{"formula": "Ni4Rh5Ag", "sg": "P4/mmm", "xc": "ML-DFT (r2SCAN)", "bulk/shear modulus ratio": 2.22}
{"formula": "La3RuBi", "sg": "#194", "xc": "ML-r2SCAN+rVV10", "bulk/shear modulus ratio": 2.29}
{"formula": "Sr2Pd6P3", "sg": "#189", "xc": "ML-DFT (r2SCAN)", "bulk/shear modulus ratio": 2.42}
{"formula": "Bi3Te2Se2", "sg": "#12", "xc": "ML-r2SCAN+rVV10", "bulk/shear modulus ratio": 3.97}
{"formula": "Ta5CrMn4", "sg": "#123", "xc": "ML-DFT (r2SCAN)", "bulk/shear modulus ratio": 2.12}
{"formula": "PtTiRhGa", "sg": "#99", "xc": "ML-DFT (r2SCAN)", "bulk/shear modulus ratio": 3.11}
{"formula": "Y2AlCr2F15", "sg": "#148", "xc": "ML-DFT (r2SCAN)", "bulk/shear modulus ratio": 0.918}
{"formula": "Y6Zn5Te3O10", "sg": "#8", "xc": "ML-DFT (r2SCAN)", "bulk/shear modulus ratio": 2.28}